Machine-learning estimates, not calculations

| compound | symmetry | case | functional | result |
|---|---|---|---|---|
| monoclinic ZrO2 | P21/c | nearest-neighbor pair of S in place of one O atom and Ga in place of one Zr atom | ML-estimated HSE06 | pair binding energy for a Fermi level at the host's own trapped hole's level 2.42 eV |
| rutile SnO2 | - | interstitial Na next to interstitial Ni | estimated HSE06 | binding energy (positive if they attract) (Fermi level at the conduction band's bottom) 0.2 eV |
| 2H-AlN | - | single Co interstitial and interstitial C side by side | surrogate HSE06 | binding energy, neutral complex from neutral partners 2.93 eV |
| SiGe, ordered as zinc blende (the real alloy is random) | - | +2 state of interstitially diffusing Ta | ML-predicted r2SCAN | long-range migration barrier 2.22 eV |